The numbers that follow are not calculations or measurements: all are machine-learned estimates of what the specified method would give. Some random noise has been added.

The value we adopt for the ML-estimated r2SCAN+rVV10 separation energy per unit area (after relaxation, impurity kept on the side that minimizes the energy) of Ag (001) on Ta2B (101) (CuAl2 structure) with zirconium at 3/4 monolayer coverage between them (remark: this method has passed no lab check, and failed one on pairs that react) is about 2.9 J/m2.
The table lists the ML-estimated r2SCAN separation energy per unit area (after relaxation, impurity kept on the side that minimizes the energy) for RuAl (110) in contact with NaCl (110) (rock salt structure) across an interface containing boron at an areal density of 3.7 nm^-2 (remark: not checked against measurements) as 0.4 J/m2.
[ML-estimated r2SCAN] The relaxed work of separation (cost per unit area of detaching the film, with the impurity on the more favourable face) for the Cu (111)/YB6 (111) (calcium hexaboride structure) interface with 12.7 atoms of carbon per square nanometre (remark: not checked against measurements) is 1.3 J/m2.
For the interface between Co (0001) and VB (111) (CrB structure) containing an amount of phosphorus equivalent to 1/2 ML (remark: not checked against measurements), the impurity-modified work of separation expected from ML-estimated r2SCAN is 2.4 J/m2.
